Estimates, from a fitted model

Each compound, then its ML-estimated fundamental band gap [eV]
Ag2NaAs: 0.73
Ga2Ba3Te6: 1.1
Ga1.8Cu0.09S2.91: 2.7
In0.63Ga1.37HgSe4: 1.8
Na2Te3Ge: 1.0
Co2Se3: 0.32
PPbO3: 4.3
CdB4S7: 3.4
HoTlSe1.4S0.6: 1.6
BiH6IO4 [C2/c]: 3.1
Cs2CuBr1.09Cl2.91: 1.9
SnZnNa2O4: 3.5
LiInN4O12: 4.4
NaInTe1.84W0.16O6: 4.0
SeN3Br5O4: 2.6
EuCu3Sc4O12: 1.7
BaPd(ClO3)4 [P1]: 2.7
Co0.04Mn0.96Sb2Se4: 0.56
B0.5Ga0.5Sb [F-43m]: 0.9
Mg0.4Cu0.6O: 1.3
Mg3LaP3: 1.1
Al2Te2.5S0.5: 2.3
Dy2Cr2.76Mo0.24O12: 2.4
V2BiTlSe7: 0.73